Estimates from a network trained on simulations for possibly hypothetical materials.

ML-r²SCAN+rVV10 run on HgCdS2 (P3m1), at 300 K finished: median lifetime (heat carriers) = 4.8 ps
ML-r²SCAN+rVV10 run on CaSrAg2P2 (No. 164), temp. 300 K finished: median lifetime (heat carriers) = 7.3 ps
ML-r2SCAN meta-GGA run on Ba3Lu2O9 (R-3c), at 300 K finished: median lifetime (heat carriers) = 5.5 ps
ML-r2SCAN meta-GGA run on Co4MoS3O16 (No. 198), temp. 300 K finished: median lifetime (heat carriers) = 6.3 ps
ML-r2SCAN meta-GGA run on Ba2PdO4 (No. 55), temp. 300 K finished: median lifetime (heat carriers) = 9.8 ps
ML-r²SCAN+rVV10 run on Rb2Ba3Cu2As2S10 (C2/m), at 300 K finished: median lifetime (heat carriers) = 5.5 ps
ML-r2SCAN meta-GGA run on Mg2Si2Te3 (No. 166), temp. 300 K finished: median lifetime (heat carriers) = 8.1 ps
ML-r2SCAN meta-GGA run on Pr2ZnTe4 (No. 62), temp. 300 K finished: median lifetime (heat carriers) = 24.1 ps
ML-r²SCAN+rVV10 run on N3SO2F (No. 46), temp. 300 K finished: median lifetime (heat carriers) = 2.21 ps
ML-r²SCAN+rVV10 run on Bi4Se3S3 (No. 26), temp. 300 K finished: median lifetime (heat carriers) = 12.5 ps
ML-r²SCAN+rVV10 run on Ag2HgSiTe2Se2 (No. 5), temp. 300 K finished: median lifetime (heat carriers) = 4.2 ps
ML-r2SCAN meta-GGA run on NaBaH3 (No. 62), temp. 300 K finished: median lifetime (heat carriers) = 15.3 ps
ML-r2SCAN meta-GGA run on IrSi3As2 (No. 1), temp. 300 K finished: median lifetime (heat carriers) = 50 ps
ML-r2SCAN meta-GGA run on TiInTaO6 (No. 102), temp. 300 K finished: median lifetime (heat carriers) = 9.0 ps
ML-r²SCAN+U run on BaYNiO4 (No. 11), temp. 300 K finished: median lifetime (heat carriers) = 4.9 ps
ML-r2SCAN meta-GGA run on AgZn2LuS4 (I-42m), at 300 K finished: median lifetime (heat carriers) = 19.9 ps
ML-r²SCAN+rVV10 run on HgZnSe2 (Imm2), at 300 K finished: median lifetime (heat carriers) = 4.8 ps
ML-r²SCAN+rVV10 run on CdYAgS3 (Cmcm), at 300 K finished: median lifetime (heat carriers) = 3.03 ps
ML-r2SCAN meta-GGA run on SrNaScTe3 (No. 11), temp. 300 K finished: median lifetime (heat carriers) = 9.3 ps
ML-r2SCAN meta-GGA run on C14H18N4O4S2 (No. 2), temp. 300 K finished: median lifetime (heat carriers) = 3.93 ps
ML-r2SCAN meta-GGA run on ScPO3 (No. 160), temp. 300 K finished: median lifetime (heat carriers) = 14.8 ps
ML-r2SCAN meta-GGA run on Mg2Ti4O9F2 (C2/m), at 300 K finished: median lifetime (heat carriers) = 8.0 ps
ML-r²SCAN+rVV10 run on SrCuInSe3 (No. 11), temp. 300 K finished: median lifetime (heat carriers) = 9.4 ps
ML-r²SCAN+rVV10 run on Hf(SeO4)2 (No. 12), temp. 300 K finished: median lifetime (heat carriers) = 2.82 ps